Surrogate-model predictions

m-hafnium(IV) oxide, As-La pair (AsO–LaHf) | ML-predicted HSE06 (remark: shallow levels aren't counted) | transition level below conduction band (0/-1): 2.88 eV
monoclinic zirconium(IV) oxide, substitutional Nb on the Zr site next to the vanadium interstitial | ML-HSE06 (remark: shallow levels aren't counted) | transition level above valence band (-1/-2): 5 eV
theta-aluminum(III) oxide, Be-Ti pair (BeAl–TiAl) | surrogate HSE06 | binding energy (positive if they attract) (between neutral defects): 3.31 eV
4H-SiC (P63mc), Sb on Si's site next to a vacancy of Si | ML-predicted HSE06 (remark: shallow levels aren't counted) | transition level below conduction band (-2/-3): 0.38 eV
zinc-blende AlAs (F-43m), Ca on Al's site next to Si on Al's site | ML-HSE06 (remark: shallow levels aren't counted) | transition level below conduction band (+1/0): 2.06 eV
Si (elemental silicon), Ag-Sn pair (AgSi–SnSi) | estimated HSE06 (remark: shallow levels aren't counted) | transition level above valence band (+1/0): 0.2 eV
GaN (gallium mononitride), S-vacancy pair (SN–VN) | ML-estimated HSE06 | binding energy (positive if they attract) (S_N(+1) + v_N(0) → S_N–v_N(+1)): 0.42 eV
β-gallium sesquioxide (#12), Sc-Be pair (Sc_Ga–Be_i) | surrogate HSE06 | binding energy (positive if they attract) (Sc_Ga(0) + Be_i(+2) → Sc_Ga–Be_i(+2)): 0.07 eV
HfZrO4 (Pc), Lu on Zr's site next to interstitial Cr, an ordered alloy | ML-estimated HSE06 | binding energy (positive if they attract) (Fermi level at mid-gap): 0.54 eV
c-diindium trioxide, Se-F pair (Se_O–F_i) | ML-predicted HSE06 | binding energy (positive if they attract) (Se_O(0) + F_i(-1) → Se_O–F_i(-1)): 0.23 eV